| Formula | Method | Remark | n-SBH [eV] |
|---|---|---|---|
| Nb4N5/β-Ga2O3 (001) interface | ML-r²SCAN with HSE06 band edges | this method failed a lab check | 0.2 |
| Ti2AlN on AlN(000-1) | ML-r²SCAN with HSE06 band edges | this method failed a lab check | 0.4 |
| ZrGe/InGaAs2 (001) interface | ML-r²SCAN with HSE06 band edges | this method failed a lab check | -0.1 |
| Zr2Ni/SiGe (100) interface | ML-r²SCAN with HSE06 band edges | this method failed a lab check | 0.5 |
| ScAs on O-terminated diamond(111) | ML-r²SCAN with HSE06 band edges | this method failed a lab check | 3.9 |
| Cu2As/CdTe (110) interface | ML-r²SCAN with HSE06 band edges | this method failed a lab check | 0.3 |
| Ta2Si/c-BN (110) interface | ML-r²SCAN with HSE06 band edges | this method failed a lab check | 3.1 |
| YNi/6H-SiC (0001) interface | ML-r²SCAN with HSE06 band edges | this method failed a lab check | 0.9 |
| TaN on SiGe(110) | ML-r²SCAN with HSE06 band edges | this method failed a lab check | 0.8 |
| PtBi on In2AsP(001) | ML-r²SCAN with HSE06 band edges | this method failed a lab check | 0.0 |
| TiCo2Ga/Si (110) interface, with interfacial Te | ML-r²SCAN with HSE06 band edges | this method failed a lab check | 0.2 |
| TiS/SiGe (110) interface | ML-r²SCAN with HSE06 band edges | this method failed a lab check | 0.7 |